Estimates for ideal, clean interfaces

Within ML-predicted r2SCAN+rVV10, the hexagonal Mo2GaC (0001)/L12 NbIr3 (111) interface is found to have a work of separation of 5.48 J/m².
the tetragonal TiAl (110)/cubic Pd3Sn (100) interface was studied in ML-predicted r2SCAN+rVV10, where its work of separation equals 4.95 J/m².
Within ML-predicted r2SCAN+rVV10, the tetragonal MnAl (001)/orthorhombic YGe (111) interface is found to have a work of separation of 2.52 J/m².
Fddd TiSi2(111) on I4/m Ti5Te4(110) was studied in ML-predicted r2SCAN+rVV10, where its work of separation equals 0.92 J/m².
the interface between Cu (001) and CrB-type VB (101) was studied in ML-predicted r2SCAN+rVV10 (remark: this method has passed no lab check, and failed one on pairs that react), where its work of separation equals 3.45 J/m².
Within ML-predicted r2SCAN+rVV10, the fluorite-type NiSi2 (110)/cubic CuBr (110) interface (remark: this method failed a lab check: work of separation) is found to have a work of separation of 1.16 J/m².
Fm-3m CrN(100) on Fd-3m ZnAl2O4(100) was studied in ML-predicted r2SCAN+rVV10, where its work of separation equals 2.03 J/m².
the interface between TiAl (101) and V-ended A15-type V3Si (001) was studied in ML-predicted r2SCAN+rVV10 (remark: this method has passed no lab check, and failed one on pairs that react), where its work of separation equals 3.82 J/m².
Within ML-predicted r2SCAN+rVV10, the orthorhombic ZrSi (001)/zircon-type ZrSiO4 (110) interface (remark: this method failed a lab check: work of separation) is found to have a work of separation of 1.22 J/m².
Within ML-predicted r2SCAN+rVV10, the orthorhombic ZrSi (010)/trigonal CaZn2As2 (0001) interface (remark: this method failed a lab check: work of separation) is found to have a work of separation of 1.14 J/m².
the orthorhombic AlGaN2 (010) [wurtzite (10-10)]/rhombohedral B6As (01-12) interface was studied in ML-predicted r2SCAN+rVV10, where its work of separation equals 2.98 J/m².
Within ML-predicted r2SCAN+rVV10, the monoclinic TiO (20-1)/cubic CdSe (110) interface (remark: this method failed a lab check: work of separation) is found to have a work of separation of 1.16 J/m².
Within ML-predicted r2SCAN+rVV10, the rhombohedral LaCuO3 (11-20)/rhombohedral LiTaO3 (11-20) interface (remark: this method failed a lab check: work of separation) is found to have a work of separation of 2.35 J/m².
Within ML-predicted r2SCAN+rVV10, P6/mmm Li3N(11-20) on P4/nmm SnO(001) is found to have a work of separation of 0.46 J/m².
Within ML-predicted r2SCAN+rVV10, the orthorhombic SrCaSi (100)/orthorhombic Ag2SO4 (001) interface is found to have a work of separation of 1.7 J/m².
the L10 MnPt (110)/rock-salt KI (100) interface was studied in ML-predicted r2SCAN+rVV10 (remark: this method failed a lab check: work of separation), where its work of separation equals 0.53 J/m².